Neural-network predictions for materials that may not exist (not calculations).

* Mg2GeAs4 (space group Pnma, orthorhombic): ML-r2SCAN meta-GGA (remark: without LO-TO splitting) highest phonon wavenumber at q = 0 (without LO–TO splitting) 305 cm⁻¹